Learned estimates of DFT results for real and hypothetical materials (not first-principles results)

Task: estimate the ML-r2SCAN+U result for Sr4Ac4TeW7O28 (P2).
Answer: formation energy per atom -2.84 eV/atom

Q: What does ML-r2SCAN+rVV10 with HSE06 band edges give for the interface between Ga(010) and GeO2(100) (rutile type)?
A: The electron barrier height is -0.11 eV.

Task: estimate the ML model of the study of adsorption in HSE06 (starting from r2SCAN's structures) result for the (001) surface of Zr6S5 (C2/m).
Answer: E_ads(Cl) from HSE06 -2.34 eV

Task: estimate the ML-r²SCAN result for SrAlNi5Pt13 (P21/m).
Answer: formation energy per atom -0.32 eV/atom

Q: What does ML-r2SCAN+rVV10 give for amorphous GeSb (atomic ratio Ge:Sb = 61:39) (remark: a learned potential made the glass)?
A: The formation energy E_f is 0.19 eV/atom.

Q: What does ML-r²SCAN give for a pair of N_O and O_N antisite defects in Gd3ONSe2 (C2/m, #12) (charge: 0)?
A: The energy required to interchange two atoms on nearby lattice sites is 0.27 eV.

Q: What does ML-r2SCAN+rVV10 give for Bi2Mo3O12 (P-4m2)?
A: The G is 27.5 GPa.

Q: What does ML-r2SCAN+rVV10 with HSE06 band edges give for Fm-3m Al(100) on Cmc21 Bi2GeO5(100) (remark: this method failed a lab check)?
A: The electron barrier height is 0.54 eV.